A machine-learned model estimated all of the following values to approximate the stated functional; they are not calculations or measurements. Some random noise has been added.

System: an interface holding an amount of aluminum equivalent to 1.29 ML between La(001) and B-terminated TiB2(0001) (remark: not checked against measurements); functional: ML-r²SCAN; relaxed separation energy per unit area: 3.1 J/m2.
The ML-r²SCAN+rVV10 result for the relaxed interfacial work of separation of the Ru(0001)/MgO(110) boundary decorated with 9.6e14 atoms/cm² of aluminum (remark: this method failed a lab check: a work of adhesion's change between two substrates) is about 2.72 J/m2.
Result for Bi(0001) deposited over 10.5 atoms/nm² of hydrogen on HfSi2(111) (remark: not checked against measurements), ML-r²SCAN level, work of separation after relaxation: about 0.2 J/m2.
The ML-r²SCAN number for the interfacial work of separation (both surfaces relaxed, impurity retained by the one that binds it more strongly) of a layer of Cu(111) on a substrate of LiTaO3(10-10) with 0.38 ML of hydrogen sandwiched between them (remark: not checked against measurements) is 0.31 J/m2.
Using ML-r²SCAN, we find that the relaxed separation work (lower of the values for leaving the impurity on the film or on the substrate) for LiF(001) covered first with an amount of carbon equivalent to 3/4 ML and then with CuAu(101) (remark: not checked against measurements) is 0.0 J/m2.
With ML-r²SCAN+rVV10, the relaxed work of separation for HfSiO4(100) coated with Cu(111), with an amount of sulfur equivalent to 2/3 ML at the boundary (remark: this method failed a lab check: a work of adhesion's change between two substrates) is 0.5 J/m2.
At the ML-r²SCAN+rVV10 level, the relaxed work of separation (impurity left on the energetically preferred surface) for TaB(111) coated with Ru(0001), with an amount of fluorine equivalent to 1/2 ML at the boundary (remark: this method has passed no lab check, and failed one on pairs that react) is about 1.01 J/m2.
The relaxed separation work obtained with ML-r²SCAN+rVV10 for the Sb(0001)/TaN-terminated ε-TaN-type TaN(11-21) junction incorporating zirconium at 1.67 monolayer coverage (remark: this method has passed no lab check, and failed one on pairs that react) is 3.0 J/m2.
For the relaxed separation work (lower of the values for leaving the impurity on the film or on the substrate) for an overlayer of Sn(100) on ZnWO4(010) with 4.4 chromium atoms per square nanometre at the buried interface (remark: this method failed a lab check: a work of adhesion's change between two substrates), the ML-r²SCAN+rVV10 value is 0.7 J/m2.
